Surrogate-model predictions

| compound | method | remark | work of separation [J/m²] |
|---|---|---|---|
| Pm-3m YbPd(110)/Pbcn W2C(010) interface | surrogate r²SCAN+rVV10 | - | 3.1 |
| Pm-3m CoAl(111)/P63/mmc ScTe(10-10) interface | surrogate r²SCAN+rVV10 | - | 2.3 |
| P63/mmc Ti2AlN(0001)/I-42m Zr3GeO8(001) interface | surrogate r²SCAN+rVV10 | this method failed a lab check: work of separation | 4.2 |
| Cmcm LaRh(010)/Pna21 ZnCl2(010) interface | surrogate r²SCAN+rVV10 | this method failed a lab check: work of separation | 1.4 |
| P2/c GdTaO4(001)/P63/mmc WSe2(0001) interface | surrogate r²SCAN+rVV10 | - | 0.3 |
| Sr(111) on NbC(001) | surrogate r²SCAN+rVV10 | this method has passed no lab check, and failed one on pairs that react | 1.4 |
| Fd-3m LaMg2(111)/F-43m TiPtSn(110) interface | surrogate r²SCAN+rVV10 | this method failed a lab check: work of separation | 2.6 |
| F-43m NiMnSb(110) on P3121 GaAsO4(01-12) | surrogate r²SCAN+rVV10 | this method failed a lab check: work of separation | 1.4 |